Approximate values from a learned model for real and hypothetical materials (not first-principles results):

ML-r²SCAN run on body-centered cubic tantalum, dilute Y dopant finished: dissolution energy from the elemental solute = 2.10 eV
ML-r2SCAN+rVV10 run on Li2SrSn2 in P4/nmm finished: estimated electronic band gap = 0.00 eV
ML-GGA-PBEsol run on Ba2Sr3In2 in C2/m finished: electron-phonon resistivity at 300 K = 120 μΩ-cm
ML-r2SCAN+rVV10 run on TaNb2Al3Si2SnO18 in P-421m finished: compression modulus = 253 GPa
ML-r2SCAN+U and HSE06 run on DyPaO4 in P42/mmc finished: ε∞ = 4.64
ML-GGA-PBEsol run on Sr4TiNb3O12 in Im-3m, neutral oxygen vacancy (VO), O-rich limit finished: defect formation energy = 6.46 eV
ML-HSE run on BaRaMgIrO6 in Fm-3m finished: estimated electronic band gap = 1.62 eV
ML-HSE run on C15H22N2 in P21 finished: ε∞ = 2.60
ML-r2SCAN+rVV10 run on Zr6Sc3Sb2Pb in P-1 finished: estimated electronic band gap = 0.00 eV
ML-r²SCAN run on Pt4CuSn(102) surface in Amm2 finished: specific surface energy = 1.45 J m⁻²
ML-HSE run on C8H8O2Se in P-1 finished: estimated electronic band gap = 3.63 eV
ML-r2SCAN+rVV10 run on glassy W22.1Zr3.9O74 (remark: a learned potential made the glass) finished: modulus of elasticity in tension = 41.5 GPa